These calculated values have been blurred a little, so none is exact.

With exchange and correlation described by approximate r2SCAN, the change in the band offsets of Al₀.₅Ga₀.₅As relative to GaAs for Sc_Al or Sc_Ga at the Al₀.₅Ga₀.₅As/GaAs(001) interface (impurity sheet density 1.56×10¹⁴ cm⁻²) is about 0.0 eV.
The short answer is that the approximate r2SCAN change in the band offsets of In₀.₂₅Ga₀.₇₅As relative to GaAs for Al_Ga or Al_In at the In₀.₂₅Ga₀.₇₅As/GaAs(001) interface (impurity sheet density 0.78×10¹⁴ cm⁻²) is -0.01 eV.
Entry for B substituting for Al, Ga or In at the In₀.₅Al₀.₅P/In₀.₅Ga₀.₅P(001) interface (impurity sheet density 1.55×10¹⁴ cm⁻²): approximate r2SCAN change in the band offsets of In₀.₅Al₀.₅P relative to In₀.₅Ga₀.₅P = about -0.01 eV.
We consider Sc substituting for Al, Ga or In at the In₀.₅Al₀.₅As/In₀.₅Ga₀.₅As(001) interface (impurity sheet density 1.44×10¹⁴ cm⁻²), for which the approximate r2SCAN change in the band offsets of In₀.₅Al₀.₅As relative to In₀.₅Ga₀.₅As is 0.00 eV.
Approximate HSE06 change in the band offsets of In₀.₅Ga₀.₅As relative to InP for Sc_Ga or Sc_In at the In₀.₅Ga₀.₅As/InP(001) interface (impurity sheet density 1.43×10¹⁴ cm⁻²): about 0.00 eV.
In approximate HSE06, the band offset shift (Si₀.₅Ge₀.₅ − Si) associated with the oxygen interstitial defect at the interface formed by Si₀.₅Ge₀.₅ on the (110) face of silicon (impurity sheet density 1.19×10¹⁴ cm⁻²) (remark: the alloy is an ordered stand-in) is -0.02 eV.
The change in the band offsets of Al₀.₅Ga₀.₅As relative to GaAs for bismuth occupying the arsenic site at the boundary between the Al₀.₅Ga₀.₅As layer and the underlying GaAs(001) (impurity sheet density 0.78×10¹⁴ cm⁻²), according to approximate r2SCAN, is 0.0 eV.
Note on Bi in place of As at the interface of AlAs on GaAs(001) (0.78×10¹⁴ per cm²): change in the band offsets of AlAs relative to GaAs with approximate r2SCAN is -0.01 eV.
Result for N in place of As at the interface of Al0.25Ga0.75As on GaAs(001) (0.78×10¹⁴ per cm²), approximate r2SCAN level, change in the band offsets of Al₀.₂₅Ga₀.₇₅As relative to GaAs: about 0.03 eV.
The approximate HSE06 functional places the change in the band offsets of In₀.₂₅Ga₀.₇₅N relative to GaN for Cd_Ga or Cd_In at the In₀.₂₅Ga₀.₇₅N/GaN(0001) interface (impurity sheet density 2.85×10¹⁴ cm⁻²) (remark: a nearly equal site gives another shift) at 0.30 eV.
The change in the band offsets of Al₀.₂₅Ga₀.₇₅As relative to GaAs obtained with approximate HSE06 for an interstitial chlorine atom at the interface of Al₀.₂₅Ga₀.₇₅As grown on (001)-oriented GaAs (impurity sheet density 1.56×10¹⁴ cm⁻²) is about 0.04 eV.
For a system consisting of GaAs on Ge(001) with Pb incorporated on Ge sites at the interface (impurity sheet density 1.55×10¹⁴ cm⁻²), the approximate HSE06 band offset shift (GaAs − Ge) is about 0.1 eV.
